# A fitted model's guesses (not first-principles results)

film of a-Ti0.9Al0.1O1.95 on InGaAs2 by ML-r2SCAN with hybrid band edges (remark: a learned potential made the glass; this method failed a lab check) -> electron barrier 1.47 eV
VF4 (I4/mmm) by ML-r2SCAN+rVV10 and HSE06 -> static dielectric constant 8.2
β-(Al0.25Ga0.75)2O3/β-(Al0.75In0.25)2O3 heterojunction, coherently strained to (010)-oriented β-Al0.75Ga1.25O3 by an ML model of a dielectric-dependent hybrid+SOC (remark: this method failed a lab check) -> electron barrier from the first layer into the second 0.25 eV
ordered Mg1.5Cd0.5Pd3O8 (C2/c) by ML-r2SCAN -> static dielectric constant 11.6
KPaTeSe2S4 (Imm2) by ML-r2SCAN -> hole mass 1.01 m_e
Sc4HgS2 (Cmcm) by ML-r2SCAN -> shear modulus 45.5 GPa
Ta(110) on rutile-structured GeO2(110) by ML-r2SCAN+rVV10 with HSE06 band edges -> electron barrier 0.49 eV
Si dissolved in Co at 600 K by ML-r2SCAN -> free energy of segregation to grain boundaries -0.29 eV
Rh2ZnIn (Fm-3m) by ML-r2SCAN -> formation energy -0.50 eV/atom
KAlO2 (Pna21) by ML-r2SCAN (remark: without LO-TO splitting) -> highest zone-center phonon 909 cm-1
PbHfO3/BaTiO3 heterojunction, coherently strained to (001)-oriented YSc0.25In0.75O3 by an ML model of a dielectric-dependent hybrid+SOC (remark: this method failed a lab check) -> hole barrier from the first layer into the second 0.52 eV
tetragonal Ba3TiS5(001)/hexagonal WS2(0001) junction by ML-r2SCAN+rVV10 with HSE06 band edges -> valence offset (film less substrate) 0.66 eV
TaTiC (P2/m), (001) surface by ML-r2SCAN -> work function 4.13 eV
Cu2TiSe3 (C2/m), I on Se's site, in the growth that favours it most by ML-r2SCAN with HSE06 band edges (remark: further charges may be stable) -> formation energy with Fermi level in mid gap 1.07 eV
SrCd3O4 (P-43m), O interstitial by ML-HSE06 (remark: further charges may be stable) -> transition level above valence band (+1/0) 0.72 eV
TiPt3 contact to Ge(001) by ML-r2SCAN with HSE06 band edges (remark: this method failed a lab check) -> electron barrier 0.59 eV